Estimated by a model fitted to DFT

compound	space group	system	method	remark	result
monoclinic ZrO2	P21/c	1NN complex of the Na-on-Zr substitution with a single Li atom replacing Zr	ML-HSE06	shallow levels aren't counted	transition level above valence band (-1/-2) 1.24 eV
wurtzite ZnO	-	first-neighbour pair formed by O substituting for Zn and interstitial Fe	surrogate HSE06	shallow levels aren't counted	0/-1 level, VBM-referenced 2.5 eV
monoclinic Ga2O3	-	Cl at an interstitial site paired with Ca substituting for Ga at nearest-neighbour distance	surrogate HSE06	shallow levels aren't counted	+2/+1 charge-state transition energy above the VBM 0.35 eV
wurtzite AlN	-	interstitial Fe next to interstitial O	surrogate HSE06	shallow levels aren't counted	transition level above valence band (+1/0) 2.52 eV
4H-SiC	-	Ge_Si-Li_C complex	estimated HSE06	shallow levels aren't counted	transition level above valence band (-2/-3) 2.51 eV
HfZrO4	Pc	nearest-neighbour configuration of the Re_Hf substitutional defect and Te substituting for O, an ordered alloy	ML-HSE06	shallow levels aren't counted	energy of the +8/+7 transition above the valence band top 0.08 eV
hafnon, HfSiO4	-	Na_Si-Sb_Hf pair	surrogate HSE06	shallow levels aren't counted	transition level above valence band (+2/+1) 0.71 eV
zinc-blende InP	-	nearest-neighbor pair of a vacancy on the P site and a F atom occupying a P site	estimated HSE06	shallow levels aren't counted	E(0/-1) − E_VBM 1.23 eV